Estimates, from a fitted model

# ML-estimated Poisson's ratio; ML-estimated incompressibility [GPa]; ML-estimated thermal conductivity [W/(m K)]; ML-estimated volume per atom [Å³]
AlGe2Nd2 0.26 79 10.7 22.9
Ni1.264Al0.8Co5.056W0.88 0.29 214 15.5 11.48